ZrSeCl (Pmmn) by ML-HSE06 => estimated band gap 0.0 eV
NaAgH2I2F14 (P21/c) by ML-HSE06 => estimated band gap 4.8 eV
Cu2CaO5 (C2/m) by ML-HSE06 => estimated band gap 1.0 eV
Ni17RaO18 (P4/mmm) by ML-HSE06 => estimated band gap 3.7 eV
KSrSbO4 (P21/c) by ML-HSE06 => estimated band gap 4.3 eV
Zn8Po3Te3SeS (P-43m) by ML-HSE06 => estimated band gap 1.4 eV
GaAlTe2 (P-1) by ML-HSE06 => estimated band gap 1.6 eV
Mg6Ge7InTe7Se7 (R3) by ML-HSEsol => estimated band gap 0.3 eV
KTaWO6 (Ima2) by ML-HSE06 => estimated band gap 4.7 eV
KRbB2Cl8 (P-3) by ML-HSE06 => estimated band gap 7.4 eV
NaNO3 (R-3) by ML-HSE06 => estimated band gap 5.1 eV
KRb3In2Bi2Te8 (Cm) by ML-HSE06 => estimated band gap 1.6 eV
LiHo4VS2O6 (P-1) by ML-HSE06 (remark: 4f levels left out) => estimated band gap 2.7 eV
C2H9GeNO (Pnma) by ML-HSE06 => estimated band gap 5.2 eV
MgScCu4SnBiS8 (P-1) by ML-HSE06+D3 => estimated band gap 1.4 eV
CdPdSe4F20 (Pc) by ML-HSE06 => estimated band gap 4.0 eV